Machine-learning estimates (not simulated directly)

Within ML-r2SCAN, AuPdSc (P-62m, No. 189) is found to have a solar energy absorption of an opaque layer of 45 %.
Co2Ni6P4YZn3 (R3, No. 146) was studied in ML-r2SCAN, where its solar energy absorption of an opaque layer equals 46 %.
Ca5B3O6 (Im-3m) was studied in ML-r2SCAN, where its solar energy absorption of an opaque layer equals 74 %.
LaOBi (C2/m) was studied in ML-r2SCAN+rVV10, where its solar energy absorption of an opaque layer equals 55 %.
Mg2Zn2Ga (Immm) was studied in ML-r2SCAN, where its solar energy absorption of an opaque layer equals 25 %.
Within ML-r2SCAN, Ag2SmSn2 (Pmmn, No. 59) is found to have a solar energy absorption of an opaque layer of 41 %.
Within ML-r2SCAN, Mg6Mn7 (R-3m, No. 166) is found to have a solar energy absorption of an opaque layer of 34 %.
O2Sc2Sn (I4/mmm, No. 139) was studied in ML-r2SCAN, where its solar energy absorption of an opaque layer equals 46 %.
Nb4GaSb2 (I4/mcm) was studied in ML-r2SCAN, where its solar energy absorption of an opaque layer equals 46 %.
Within ML-r2SCAN, As3Cu2SrTa (P2221, No. 17) is found to have a solar energy absorption of an opaque layer of 59 %.
Within ML-r2SCAN, Sn3Th2Zr (Pnma, No. 62) is found to have a solar energy absorption of an opaque layer of 47 %.
Ag5BaY4 (P4/mmm, No. 123) was studied in ML-r2SCAN, where its solar energy absorption of an opaque layer equals 40 %.
Within ML-r2SCAN+rVV10, Bi2Zn (C2/m, No. 12) is found to have a solar energy absorption of an opaque layer of 23 %.
As8La3Sb6Sc9Y2Zn8 (Pm, No. 6) was studied in ML-r2SCAN+rVV10, where its solar energy absorption of an opaque layer equals 55 %.
Within ML-r2SCAN, Co2NdSi2 (I4/mmm, No. 139) is found to have a solar energy absorption of an opaque layer of 48 %.
Within ML-r2SCAN, Nb2Pd5Pt5Rh2Zn2 (P-3m1, No. 164) is found to have a solar energy absorption of an opaque layer of 34 %.
C4GaTi6 (Cmcm, No. 63) was studied in ML-r2SCAN, where its solar energy absorption of an opaque layer equals 49 %.
La5Pd2PbI2 (P1) was studied in ML-r2SCAN+rVV10, where its solar energy absorption of an opaque layer equals 55 %.
Ir2La3Pt2Sc3 (C2/m, No. 12) was studied in ML-r2SCAN, where its solar energy absorption of an opaque layer equals 46 %.
GaZn11 (Im-3m, No. 229) was studied in ML-r2SCAN, where its solar energy absorption of an opaque layer equals 13 %.
ordered VMgIn0.5Ga0.5 (P-6m2, No. 187) was studied in ML-r2SCAN, where its solar energy absorption of an opaque layer equals 46 %.
Within ML-r2SCAN, InMg3Sr (P63/mmc, No. 194) is found to have a solar energy absorption of an opaque layer of 33 %.
Within ML-r2SCAN, CS6Sr4Ta3 (Cm, No. 8) is found to have a solar energy absorption of an opaque layer of 67 %.
Within ML-r2SCAN+rVV10, HfNiTe3 (R-3m, No. 166) is found to have a solar energy absorption of an opaque layer of 55 %.